Formula  Symmetry  Case  Theory  Work function Φ [eV]
ISn2  Fm-3m, #225  (100) face  ML-r²SCAN  4.19